ML-DFT (LDA) gives the (001) facet of HfAu2 [I4/mmm] a work function of 5.32 eV.